Cu2ScIn (space group P63/mmc) by ML-r2SCAN -> fraction of daylight transmitted by a 10-nm-thick film 26.2 %
DyInSi (space group Pnma, No. 62) by ML-r2SCAN -> fraction of daylight transmitted by a 10-nm-thick film 20.0 %
Y5RuIn2 (space group Pbam) by ML-r2SCAN -> fraction of daylight transmitted by a 10-nm-thick film 29.5 %
O₄Ru₅Y (space group P4/mmm, No. 123) by ML-r2SCAN -> fraction of daylight transmitted by a 10-nm-thick film 29.5 %
GaSe₄Th₅ (space group I4/m, No. 87) by ML-r2SCAN -> fraction of daylight transmitted by a 10-nm-thick film 46.6 %
CaB5As (space group P4/mmm) by ML-r2SCAN -> fraction of daylight transmitted by a 10-nm-thick film 47.4 %
Ba₂Ga₃InNi₄ (space group P4̄m2, No. 115) by ML-r2SCAN -> fraction of daylight transmitted by a 10-nm-thick film 34.7 %
Ni₉SnTi₂ (space group P4/mmm, No. 123) by ML-r2SCAN -> fraction of daylight transmitted by a 10-nm-thick film 12.7 %
Co₁₆Fe₆Ga₅Nb₅ (space group Pc, No. 7) by ML-r2SCAN -> fraction of daylight transmitted by a 10-nm-thick film 15.5 %
SrGa5 (space group I4/mmm) by ML-r2SCAN -> fraction of daylight transmitted by a 10-nm-thick film 15.6 %
C₄Cr₃Re₂ (space group R3m, No. 160) by ML-r2SCAN -> fraction of daylight transmitted by a 10-nm-thick film 15.6 %
CuGa₃La₂Zn₄ (space group P4̄m2, No. 115) by ML-r2SCAN -> fraction of daylight transmitted by a 10-nm-thick film 22.5 %
La₆Rh₅ (space group P3̄1m, No. 162) by ML-r2SCAN -> fraction of daylight transmitted by a 10-nm-thick film 24.0 %
Ag₂BiCuPd (space group I4̄m2, No. 119) by ML-r2SCAN -> fraction of daylight transmitted by a 10-nm-thick film 26.4 %
K2BaHfW2O9 (space group P3m1) by ML-r2SCAN -> fraction of daylight transmitted by a 10-nm-thick film 96 %
B₂Ru₃Zn (space group R3̄m, No. 166) by ML-r2SCAN -> fraction of daylight transmitted by a 10-nm-thick film 23.5 %